# Approximate values from a learned model for known or invented materials (not calculations)

| crystal | space group | system | functional | result |
|---|---|---|---|---|
| Co4Ir | I4/m | (121) surface | an ML model of the study of adsorption in HSE06+D4 (starting from r2SCAN's structures) | adsorption energy of COOH by HSE06+D4 -1.53 eV |
| AgScHfSe4 | Imma | (101) slab | ML-DFT (r2SCAN) | adsorption energy of HCOO by r2SCAN -1.74 eV |
| Mn2InN | P63/mmc | (10-10) surface | ML-RPBE | adsorption energy of CO by RPBE -0.86 eV |
| Ti2TaPd | Fm-3m | (100) slab | an ML model of the study of adsorption in HSE06+D4 (starting from r2SCAN's structures) | adsorption energy of F by HSE06+D4 -2.69 eV |
| AgPO3 | R-3 | (11-20) slab | an ML model of the study of adsorption in HSE06 (starting from r2SCAN's structures) | adsorption energy of H by HSE06 0.37 eV |
| TiFeRhGe | F-43m | (110) slab | ML-DFT (r2SCAN) | adsorption energy of F by r2SCAN -1.84 eV |
| Y2Au4Ga5 | Fmmm | (010) slab | ML-RPBE | adsorption energy of OH by RPBE -1.02 eV |
| CoFe6Bi | P4/nmm | (001) surface | ML-DFT (r2SCAN) | adsorption energy of CO by r2SCAN -0.41 eV |
| Na2SiTe4 | C2/m | (11-1) slab | an ML model of the study of adsorption in HSE06 (starting from r2SCAN's structures) | adsorption energy of H2O by HSE06 -0.40 eV |
| Rh3Au2Ga3 | Cmcm | (130) slab | ML-RPBE | adsorption energy of H by RPBE -0.29 eV |
| Zr3Al2Te9S6 | Cmcm | (010) slab | ML-RPBE | adsorption energy of H by RPBE 0.77 eV |
| Sc2SiSe | R-3m | (01-18) slab | an ML model of the study of adsorption in HSE06+D4 (starting from r2SCAN's structures) | adsorption energy of O by HSE06+D4 -1.39 eV |
| CaLaTi4Bi4S4 | P2/m | (001) surface | an ML model of the study of adsorption in HSE06+D4 (starting from r2SCAN's structures) | adsorption energy of OH by HSE06+D4 -0.79 eV |
| MgAg9Al2 | P4/mmm | (112) slab | ML-RPBE | adsorption energy of CO by RPBE -0.26 eV |
| AuCo | Pm-3m | (211) slab | ML-DFT (r2SCAN) | adsorption energy of H by r2SCAN -0.23 eV |
| HoScCo4 | F-43m | (100) slab | ML-RPBE | adsorption energy of O by RPBE -2.04 eV |
| RbSc22C17 | P-1 | (20-1) slab | ML-RPBE | adsorption energy of N by RPBE -1.74 eV |
| RhAl | Pm-3m | (110) slab | ML-RPBE | adsorption energy of Cl by RPBE -0.90 eV |
| C32H30Si2 | P-1 | (-111) slab | ML-BEEF-vdW, on RPBE's structures | adsorption energy of S by BEEF-vdW 0.02 eV |
| FeAu5 | P-62m | (10-10) surface | ML-RPBE | adsorption energy of S by RPBE -0.60 eV |
| Ba8V7O24 | P3m1 | (11-20) surface | ML-RPBE | adsorption energy of C by RPBE 3.68 eV |
| Sr2MnIr3 | P63/mmc | (0001) slab | ML-DFT (r2SCAN) | adsorption energy of O by r2SCAN -1.13 eV |
| Ba3N | R-3c | (11-23) slab | ML-RPBE | adsorption energy of H by RPBE -0.63 eV |
| Mg2CoPt9 | P4/mmm | (001) surface | an ML model of the study of adsorption in HSE06 (starting from r2SCAN's structures) | adsorption energy of N by HSE06 0.42 eV |